a-Al₂O₃ with a Pb₃Y overlayer by ML-r2SCAN (remark: a learned potential made the glass) → work of separation W_sep without relaxation 0.9 J m-2
crystalline HfMoC2 on amorphous Al2O3 by ML-r2SCAN (remark: a learned potential made the glass) → work of separation W_sep without relaxation 1.4 J m-2
a-ZrO₂ with a largely disordered Nb₃Tl overlayer by ML-r2SCAN (remark: a learned potential made the glass) → work of separation W_sep without relaxation 2.6 J m-2
crystalline Mo3TiN4 on amorphous ZrO2 by ML-r2SCAN (remark: a learned potential made the glass) → work of separation W_sep without relaxation 2.2 J m-2
crystalline NiW on amorphous SiO2 by ML-r2SCAN (remark: a learned potential made the glass) → work of separation W_sep without relaxation 1.6 J m-2
Co3Ti on amorphous Al2O3 by ML-r2SCAN (remark: a learned potential made the glass) → work of separation W_sep without relaxation 2.4 J m-2
a-Al₂O₃ with a Fe₃Ta overlayer by ML-r2SCAN (remark: a learned potential made the glass) → work of separation W_sep without relaxation 2.5 J m-2
a-HfO₂ with a largely disordered RuY overlayer by ML-r2SCAN (remark: a learned potential made the glass) → work of separation W_sep without relaxation 4.1 J m-2
a-HfO₂ with a Fe overlayer by ML-r2SCAN (remark: a learned potential made the glass) → work of separation W_sep without relaxation 2.4 J m-2
a-HfO₂ with a Fe₃Zn overlayer by ML-r2SCAN (remark: a learned potential made the glass) → work of separation W_sep without relaxation 1.4 J m-2
a-ZrO₂ with a Ru₃Tl overlayer, with 4.5 O/nm² at the interface by ML-r2SCAN (remark: a learned potential made the glass) → work of separation W_sep without relaxation 2.0 J m-2
a-SiO₂ with a LaTa overlayer by ML-r2SCAN (remark: a learned potential made the glass) → work of separation W_sep without relaxation 2.3 J m-2